# Approximate values from a learned model for real and hypothetical materials (not simulated directly)

ML-r2SCAN+rVV10 run on TlLaTe₂ in No. 166 finished: electron band mass = 0.82 m_e
ML-DFT (r2SCAN) run on YNaSe₂ in No. 8 finished: electron band mass = 0.52 m_e
ML-r2SCAN+rVV10 run on C₄H₅O₃F₃ in No. 5 finished: electron band mass = 5.0 m_e
ML-r2SCAN+rVV10 run on IrSb7Te16F48 in P1 finished: electron band mass = 6.4 m_e
ML-DFT (r2SCAN) run on Sc₃Ga₃Ge₂W₃O₂₀ in No. 2 finished: electron band mass = 4.5 m_e
ML-r2SCAN+U+rVV10 run on Ti₇Br₁₆ in No. 14 finished: electron band mass = 19.9 m_e
ML-DFT (r2SCAN) run on RbSbF₄ in No. 59 finished: electron band mass = 1.35 m_e
ML-r2SCAN+rVV10 run on B₁₂H₁₄CdI₂N₂ in No. 15 finished: electron band mass = 1.71 m_e
ML-r2SCAN+rVV10 run on NdYIn4Sb2O12 in P31m finished: electron band mass = 0.59 m_e
ML-r2SCAN+rVV10 run on CdMnBr₄ in No. 166 finished: electron band mass = 0.42 m_e
ML-r2SCAN+rVV10 run on Cs₃AlBi₂ in No. 190 finished: electron band mass = 0.170 m_e
ML-r2SCAN+U run on Ba8Zr2ScCrO16 in Pc finished: electron band mass = 9.5 m_e